According to ML-r2SCAN with HSE06 band edges, oxygen-site fluorine in monoclinic silicon(IV) oxide (Cc) (in the growth that favours it most) (remark: further charges may be stable) has a ΔH_f (E_F = E_VBM + E_g/2) of 1.0 eV.
According to ML-HSE06, cubic PdAgCs2F6 (Fm-3m) has an estimated bandgap of 0.1 eV.
According to ML-r²SCAN, BaLaTcN4 (P21/m) has a hole effective mass of 5 m0.
At the ML-r²SCAN level, trigonal WTeSe (P-3m1) shows an ε_inf of 13.